# Surrogate-model predictions (not simulated directly)

Task: estimate the ML-r2SCAN with HSE06 band edges result for the AlGaN<sub>2</sub>(0001)–Ni<sub>3</sub>Ge interface (remark: this method failed a lab check).
Answer: electron barrier 2.04 eV

Q: What does ML-r2SCAN with HSE06 band edges give for the Si(111)–AuIn<sub>2</sub> interface, with Bi segregation (remark: this method failed a lab check)?
A: The electron barrier is 0.57 eV.

Q: What does ML-r2SCAN with HSE06 band edges give for PtZn on AlN(000-1) (remark: this method failed a lab check)?
A: The electron barrier is 3.38 eV.

Q: What does ML-r2SCAN with HSE06 band edges give for the 6H-SiC(000-1)–LaPd<sub>5</sub> interface (remark: this method failed a lab check)?
A: The electron barrier is 1.09 eV.